Estimated by a model fitted to DFT

According to estimated r2SCAN+rVV10, an orthorhombic Ta5B6 (010)/tetragonal YVO4 (110) stack (remark: this method failed a lab check: work of separation) has a work per unit area to separate the interface into two free surfaces of 1.41 J/m2.
According to estimated r2SCAN+rVV10, a hexagonal WC (10-10)/hexagonal MgB2 (10-11) stack has a work per unit area to separate the interface into two free surfaces of 3.48 J/m2.
According to estimated r2SCAN+rVV10, baddeleyite-type HfO2 (001) covered by Mo (110) (remark: this method failed a lab check: a work of adhesion's change between two substrates) has a reversible work per unit area to separate the interface into two free surfaces of 2.14 J/m2.
At the estimated r2SCAN+rVV10 level, a cubic Ni3Si (111)/hexagonal Ta2GaC (0001) stack shows a work per unit area to separate the interface into two free surfaces of 5.27 J/m2.
According to estimated r2SCAN+rVV10, a hexagonal LaGa2 (10-12)/cubic PbS (110) stack (remark: this method failed a lab check: work of separation) has a work per unit area to separate the interface into two free surfaces of 1.47 J/m2.
At the estimated r2SCAN+rVV10 level, a cubic K2SnCl6 (110)/cubic ThO2 (111) stack shows a work per unit area to separate the interface into two free surfaces of 0.33 J/m2.
At the estimated r2SCAN+rVV10 level, a cubic Sr3BiN (110)/cubic Lu2O3 (110) stack shows a work per unit area to separate the interface into two free surfaces of 1.17 J/m2.
According to estimated r2SCAN+rVV10, a cubic CuAu3 (110)/cubic Ag (100) stack has a work per unit area to separate the interface into two free surfaces of 2.48 J/m2.
At the estimated r2SCAN+rVV10 level, a hexagonal C (0001)/hexagonal La (0001) stack shows a work per unit area to separate the interface into two free surfaces of 0.91 J/m2.
According to estimated r2SCAN+rVV10, a monoclinic Ni3Sn4 (20-1)/tetragonal CoPt (101) stack has a work per unit area to separate the interface into two free surfaces of 2.88 J/m2.
According to estimated r2SCAN+rVV10, R-3m TlBiS2(10-14) on I4/mmm Nd2O2Te(103) has a work per unit area to separate the interface into two free surfaces of 0.91 J/m2.
According to estimated r2SCAN+rVV10, AgMg(110) on LiNbO3(11−20) (lithium niobate structure) (remark: this method failed a lab check: a work of adhesion's change between two substrates) has a reversible work per unit area to separate the interface into two free surfaces of 1.2 J/m2.
According to estimated r2SCAN+rVV10, Ccce AuSn4(010) on Fm-3m NdTe(100) has a work per unit area to separate the interface into two free surfaces of 1.21 J/m2.
At the estimated r2SCAN+rVV10 level, a trigonal Sb2Te (0001)/cubic YB6 (111) stack shows a work per unit area to separate the interface into two free surfaces of 0.54 J/m2.
At the estimated r2SCAN+rVV10 level, Ga(010) on SrO-ended SrTiO3(001) (cubic perovskite structure) (remark: this method failed a lab check: a work of adhesion's change between two substrates) shows a reversible work per unit area to separate the interface into two free surfaces of 0.67 J/m2.
According to estimated r2SCAN+rVV10, a hexagonal LiPd (0001)/cubic Ni (100) stack has a work per unit area to separate the interface into two free surfaces of 3.52 J/m2.